Estimates, from a fitted model

# ML-estimated enthalpy of formation ΔH_f [eV/atom]; ML-estimated volume per atom V₀ [Å³]; ML-estimated bulk modulus [GPa]; ML-estimated melting point [kelvins]; ML-estimated elastic modulus E [gigapascals]
K9LiTe3F4, -2.03, 27.1, 24.6, 983, 33.9
Gd2Sn2S7, -1.35, 21.7, 72, 1392, 82
thulium hafnium oxide (Tm2Hf2O7), -3.85, 12.78, 174, 2620, 243
Ca3Nd4O9, -3.53, 15.12, 116, 2235, 147
Pm-3m SiO, -1.76, 13.18, 69, 1046, 130
K2TaI6, -1.10, 40.0, 12.1, 813, 13.8
iron indium fluoride (Fe0.92In0.08F3), -2.57, 13.18, 20.2, 996, 64
europium lanthanum sulfide (EuLaS3), -2.34, 23.9, 76, 1782, 81
FeN0.819P0.091, -0.28, 9.95, 193, 1619, 222
iron rhodium fluoride (FeRh6F21), -1.85, 12.00, 48.9, 930, 73
palladium lead chloride (PdPb2Cl6), -1.07, 25.3, 28.8, 704, 27.4
iron nickel germanide (FeNiGe2), -0.20, 13.29, 143, 1130, 170
Gd3Ta9N2O24, -3.13, 12.29, 192, 2035, 224
TbIrZr6Ga9 intermetallic, -0.72, 18.60, 116, 1841, 176
Co4P2O9, -1.95, 11.33, 100, 1547, 115
lutetium chromium oxide (Lu2Cr4O15), -2.23, 14.84, 43.6, 1117, 57
vanadium chromium oxide (V0.79Cr0.21O2), -2.45, 11.85, 110, 1579, 144
Ga2Os intermetallic, -0.25, 14.21, 197, 1671, 267
P21/m IrSO5, -1.11, 12.43, 55, 858, 85
RhP, -0.71, 13.83, 192, 1508, 219
Ti3Se, -0.71, 16.47, 127, 1789, 146
Nd2SeTe2, -1.84, 31.0, 53, 1800, 68
MgH6CrO7, -1.47, 9.51, 36.4, 670, 49.4
YIO, -3.02, 24.0, 37.8, 1705, 57
cerium zirconium sulfide (CeZr2S6), -1.92, 23.0, 46.8, 1694, 65
manganese iodide (MnI), -0.51, 29.2, 21.9, 1034, 28.6
FeMo2H9O12, -1.36, 10.46, 34.8, 655, 43.2
Fm-3m Rb2KScI6, -1.60, 44.4, 11.9, 872, 15.9
cesium rubidium selenide (CsRbSe), -1.32, 42.5, 15.1, 937, 16.0
Sc2Au, -0.69, 20.8, 94, 1633, 97
Na4Gd3As3O14, -2.56, 13.72, 83, 1546, 96
NdS4, -1.33, 22.7, 46.0, 1205, 58